| compound | functional | remark | predicted E_gap (incl. tail states) [eV] |
|---|---|---|---|
| a-(MgO)0.483(Al2O3)0.181(Ta2O5)0.161(SiO2)0.174 | ML-DFT-HSE06 | a learned potential made the glass | 5.16 |